{"formula": "K₃Rb₂TeSe₂", "sg": "No. 2", "case": "temperature: 300 K", "xc": "ML-r²SCAN+rVV10", "κ_lat without phonon-isotope scattering [W/(m·K)]": 0.57}
{"formula": "RaMg2OsH8", "sg": "P42/mmc", "xc": "ML-DFT-r2SCAN", "ion-clamped dielectric constant": 4.28}
{"formula": "2L-Cd₂Cl(OH)₃", "xc": "ML-r²SCAN+rVV10", "remark": "this method failed a lab check", "reversible work of separation per unit interface area [J m⁻²]": 0.451}
{"formula": "ScBSn₂Te₅", "sg": "No. 36", "xc": "ML-r²SCAN+rVV10", "valence-band hole effective mass [m_0]": 0.48}
{"formula": "SrCu2Cd2", "sg": "P1", "xc": "ML-DFT-r2SCAN", "rigidity modulus [GPa]": 18.4}
{"formula": "Sn₅TeS₄(1 0 0)", "sg": "No. 79", "case": "from the bulk band edges", "xc": "ML-DFT-HSE06", "IP [eV]": 4.44}
{"formula": "Ba₂NiGa", "sg": "No. 160", "xc": "ML-DFT-r2SCAN", "rigidity modulus [GPa]": 4.11}
{"formula": "a-HfSiO₄–crystalline Ta₃ZrN₄ interface", "xc": "ML-DFT-r2SCAN", "remark": "a learned potential made the glass", "work of separation with slabs frozen at the interface geometry [J m⁻²]": 0.70}
{"formula": "TiO2", "sg": "P21/c", "case": "interstitial H", "xc": "ML-r²SCAN with HSE06 band edges", "remark": "further charges may be stable", "trap level E_t − E_v (+/0) [eV]": 3.35}
{"formula": "cubic PtIn₂(110) on cubic K₂SiF₆(111)", "xc": "ML-r²SCAN+rVV10 with HSE06 band edges", "remark": "this method failed a lab check", "electron barrier height [eV]": 4.38}
{"formula": "AlGaN (25% Al)/In₀.₃₁₂₅Al₀.₂₅Ga₀.₄₃₇₅N, strained to GaN (0001)", "xc": "ML-HSE06 + SOC", "remark": "this method failed a lab check", "conduction band offset (In₀.₃₁₂₅Al₀.₂₅Ga₀.₄₃₇₅N relative to Al₀.₂₅Ga₀.₇₅N) [eV]": -0.84}
{"formula": "amorphous Ta-Ti-Mg-O (cation ratio Ta:Ti:Mg = 48:34:18)", "xc": "an ML model of a learned potential", "density (d) [g cm⁻³]": 5.67}
{"formula": "BaAu₂SnS₄", "sg": "No. 20", "case": "sulfur-site carbon (CS)", "xc": "ML-DFT-HSE06", "remark": "further charges may be stable", "trap level E_t − E_v (0/-) [eV]": 0.74}
{"formula": "SrYSbTe", "sg": "No. 4", "xc": "ML-r²SCAN and r²SCAN+rVV10", "static relative permittivity": 16.5}
{"formula": "Ga₆Hg₂Sb(0 1 0)", "sg": "No. 65", "xc": "ML-RPBE", "RPBE adsorption energy of OOH [eV]": 3.99}
{"formula": "LaTiCo(1 0 0)", "sg": "No. 129", "xc": "ML-RPBE", "surface energy γ [J m⁻²]": 1.06}
{"formula": "CsAuZn₂", "sg": "No. 160", "xc": "ML-DFT-r2SCAN", "predicted bandgap [eV]": 0.00}
{"formula": "P-4m2 CdZnTe2(100) [zincblende (110)] on F-43m GaN(110)", "xc": "ML-r²SCAN+rVV10 with HSE06 band edges", "valence band offset (CdZnTe₂ relative to GaN) [eV]": 1.36}
{"formula": "KF(-1 1 3)", "sg": "No. 2", "xc": "ML-DFT-r2SCAN", "IP [eV]": 6.19}
{"formula": "CaLuScZrS6", "sg": "C2", "xc": "ML-DFT-r2SCAN", "static relative permittivity": 17.4}
{"formula": "Sc2TeO2", "sg": "Immm", "case": "(011) surface, from the bulk band edges", "xc": "ML-r²SCAN+rVV10", "IP [eV]": 4.81}
{"formula": "DyMn₃(BO₃)₄", "sg": "No. 146", "case": "temperature: 300 K", "xc": "ML-r²SCAN+U", "κ_lat without phonon-isotope scattering [W/(m·K)]": 3.8}
{"formula": "Ba₄In₂Te₂Se₅", "sg": "No. 127", "case": "tellurium-site iodine (ITe)", "xc": "ML-DFT-HSE06", "remark": "further charges may be stable", "trap level E_t − E_v (+/0) [eV]": 2.00}
{"formula": "Nd₄Mg₈Co₄Rh₅", "sg": "No. 71", "xc": "ML-DFT-r2SCAN", "rigidity modulus [GPa]": 34.3}
{"formula": "amorphous In-Si (7 at.% Si, balance In)", "xc": "ML-r²SCAN+rVV10", "remark": "a learned potential made the glass", "formation energy E_f [eV per atom]": 0.01}
{"formula": "a-Si0.55Al0.45O1.04N0.49", "xc": "ML-DFT-r2SCAN", "remark": "a learned potential made the glass", "energy of formation [eV per atom]": -2.32}
{"formula": "NiTi₂S₄(0 0 1)", "sg": "No. 12", "xc": "ML-DFT-r2SCAN", "surface energy γ [J m⁻²]": 0.49}
{"formula": "a-Ac₀.₇Al₀.₃O₁.₅/GaN interface", "xc": "ML-r²SCAN with hybrid band edges", "remark": "a learned potential made the glass; this method failed a lab check", "conduction band offset (Ac₀.₇Al₀.₃O₁.₅ relative to GaN) [eV]": 1.71}
{"formula": "Al₂O₃", "sg": "No. 167", "case": "aluminum-site magnesium (MgAl)", "xc": "ML-DFT-HSE06", "remark": "further charges may be stable", "trap level E_t − E_v (0/-) [eV]": 0.69}
{"formula": "Pd", "case": "Sc at infinite dilution", "xc": "ML-DFT-r2SCAN", "enthalpy of solution from the pure element [eV]": -3.69}
{"formula": "amorphous Pb57Te35S8", "xc": "ML-DFT-r2SCAN", "remark": "a learned potential made the glass", "total dielectric constant (electronic + ionic)": 33.4}
{"formula": "tetragonal BaTiO₃(100)/tetragonal CuInS₂(101) heterointerface", "xc": "ML-r²SCAN+rVV10 with HSE06 band edges", "valence band offset (BaTiO₃ relative to CuInS₂) [eV]": -1.87}